Rough figures, taken from calculations and perturbed at random.

In this work, the conduction band offset ΔEc (positive if lower in PbS) for orthorhombic InBr (010) on a cubic PbS (100) substrate at the approximate r2SCAN+rVV10 with HSE06 band edges level is 0.57 eV.
Next is thallium substituted for germanium or silicon at the interface of Si0.5Ge0.5 grown on Si(001) (impurity sheet density 1.69×10¹⁴ cm⁻²) (remark: the alloy is an ordered stand-in), where approximate HSE06 puts the interfacial segregation energy relative to bulk Si0.5Ge0.5 at 0.0 eV.
The approximate HSE06 value of the ΔE for solute transfer (bulk GaN → bulk AlN) for P replacing N at the interface between AlN and the GaN(0001) substrate (impurity sheet density 2.85×10¹⁴ cm⁻²) is 1.54 eV.
With the approximate HSE06 functional, the E_bind (EF = Ev + Eg/2, > 0 is attractive) for a defect pair of Be on the Ga site and In on the Ga site in ZB GaAs works out to about 0.0 eV.
With the approximate r²SCAN functional, the (0/−1) charge transition level above the VBM for F on O's site next to a vacancy of Zr in HfZrO4 (Pc, an ordered alloy) (remark: the host may rearrange around F_O–v_Zr(0); F_O–v_Zr can rearrange into a lower defect) works out to about 1.10 eV.
The approximate HSE06 E_bind (neutral defects, > 0 is attractive) for Ga on Zr's site next to Si on Zr's site in monoclinic ZrO2 (P21/c) is about 1.3 eV.
